Estimates from a network trained on simulations for materials that may not exist (not calculations):

- FO₂U₄ [R3̄m, #166]: ML-GGA-PBEsol predicted band gap 0.00 eV
- Hf2Mg8Sc2Ag11Sn [P4/nmm]: ML-r2SCAN meta-GGA bulk modulus 81 GPa
- Ag₂AuSn₂ [I4₁/amd, #141], (212) facet: ML-r2SCAN meta-GGA surface energy 0.61 J/m²
- LaO₁₃SeSnV₃ [P1̄, #2]: ML-r2SCAN+U and HSE06 static dielectric constant 13.5